Estimates for ideal, clean interfaces

## 1T-PdTe2(0001) grown on hexagonal NiSb(10-11)
ML-estimated r²SCAN+rVV10 results
work of separation (WoS): 1.49 J/m^2

## rhombohedral Bi2Te2Se(0001) grown on trigonal La2O3(0001)
ML-estimated r²SCAN+rVV10 results
work of separation (WoS): 0.32 J/m^2

## bcc W(110) grown on monoclinic ZnSiO3(110)
ML-estimated r²SCAN+rVV10 results
remark: this method failed a lab check: work of separation
work of separation (WoS): 1.98 J/m^2

## orthorhombic BaPd(111) grown on hexagonal Hf(10-10)
ML-estimated r²SCAN+rVV10 results
work of separation (WoS): 2.34 J/m^2

## orthorhombic ZrPtGe(100) grown on fcc Au(100)
ML-estimated r²SCAN+rVV10 results
work of separation (WoS): 3.53 J/m^2

## Fm-3m Cu(111) on Pnma Mg2SiO4(100)
ML-estimated r²SCAN+rVV10 results
remark: this method failed a lab check: work of separation
work of separation (WoS): 0.88 J/m^2

## cubic MgAu(110) grown on orthorhombic Ag3Sn(021)
ML-estimated r²SCAN+rVV10 results
work of separation (WoS): 1.64 J/m^2

## fergusonite GdNbO4(010) grown on orthorhombic YF3(101)
ML-estimated r²SCAN+rVV10 results
work of separation (WoS): 0.88 J/m^2

## film of Tl(0001) on B-terminated CuAl2-structured Mo2B(001)
ML-estimated r²SCAN+rVV10 results
remark: this method has passed no lab check, and failed one on pairs that react
interfacial cleavage energy: 1.58 J/m^2

## tetragonal Ta4N5(001) grown on tetragonal MoSi2(001)
ML-estimated r²SCAN+rVV10 results
work of separation (WoS): 2.28 J/m^2

## cubic PbTe(111) grown on trigonal BaMg2As2(0001)
ML-estimated r²SCAN+rVV10 results
work of separation (WoS): 0.73 J/m^2

## R-3m KLaO2(10-14) on F-43m ScPdSb(110)
ML-estimated r²SCAN+rVV10 results
work of separation (WoS): 1.03 J/m^2

## trigonal ZrTe2(0001) grown on cubic TiIr3(110)
ML-estimated r²SCAN+rVV10 results
work of separation (WoS): 1.86 J/m^2

## tetragonal NbTe4(100) grown on cubic ScAl3(110)
ML-estimated r²SCAN+rVV10 results
work of separation (WoS): 1.38 J/m^2

## film of Au(001) on HfO2(210) (polar orthorhombic hafnia type)
ML-estimated r²SCAN+rVV10 results
remark: this method failed a lab check: a work of adhesion's change between two substrates
interfacial cleavage energy: 0.96 J/m^2

## Pmmn TaNi3(001) on C2/m As2Te3(001)
ML-estimated r²SCAN+rVV10 results
remark: this method failed a lab check: work of separation
work of separation (WoS): 2.33 J/m^2

## tetragonal CuAu(110) grown on trigonal Ti6O(10-10)
ML-estimated r²SCAN+rVV10 results
work of separation (WoS): 4.09 J/m^2

## rhombohedral SrSn2As2(0001) grown on hexagonal LaGa2(0001)
ML-estimated r²SCAN+rVV10 results
work of separation (WoS): 1.72 J/m^2

## rutile IrO2(100) grown on orthorhombic ZnGeN2(010)
ML-estimated r²SCAN+rVV10 results
remark: this method failed a lab check: work of separation
work of separation (WoS): 2.24 J/m^2

## cubic RuAl(111) grown on tetragonal Fe2B(001)
ML-estimated r²SCAN+rVV10 results
work of separation (WoS): 4.61 J/m^2

## Cmcm TaB(010) on Pnma Nb2C(100)
ML-estimated r²SCAN+rVV10 results
work of separation (WoS): 5.48 J/m^2

## orthorhombic Ag2O3(010) grown on tetragonal CaMoO4(001)
ML-estimated r²SCAN+rVV10 results
work of separation (WoS): 1.07 J/m^2

## cubic ScAl3(100) grown on cubic HfC(100)
ML-estimated r²SCAN+rVV10 results
work of separation (WoS): 2.4 J/m^2

## hexagonal MoN(11-20) grown on spinel Mg2GeO4(111)
ML-estimated r²SCAN+rVV10 results
remark: this method failed a lab check: work of separation
work of separation (WoS): 2.75 J/m^2

## Fm-3m NaBr(100) on Pnnm FeSe2(101)
ML-estimated r²SCAN+rVV10 results
work of separation (WoS): 0.45 J/m^2

## tetragonal Nb21S8(100) grown on orthorhombic Sr2PdO3(001)
ML-estimated r²SCAN+rVV10 results
remark: this method failed a lab check: work of separation
work of separation (WoS): 1.71 J/m^2

## Pt3Sn(111) on GaPO4(01−12) (berlinite structure)
ML-estimated r²SCAN+rVV10 results
remark: this method failed a lab check: a work of adhesion's change between two substrates
interfacial cleavage energy: 0.89 J/m^2

## C15 HfMo2(100) grown on bcc Ta(100)
ML-estimated r²SCAN+rVV10 results
work of separation (WoS): 5.23 J/m^2

## WC-type ZrTe(11-20) grown on hexagonal Ti5Si3(0001)
ML-estimated r²SCAN+rVV10 results
work of separation (WoS): 2.8 J/m^2

## cubic LiCl(100) grown on rock-salt LiF(100)
ML-estimated r²SCAN+rVV10 results
work of separation (WoS): 0.21 J/m^2

## hexagonal VB2(10-11) grown on perovskite YScO3(001)
ML-estimated r²SCAN+rVV10 results
remark: this method failed a lab check: work of separation
work of separation (WoS): 1.65 J/m^2

## β-YSF(10-10) grown on α-Nd2S3(101)
ML-estimated r²SCAN+rVV10 results
work of separation (WoS): 0.9 J/m^2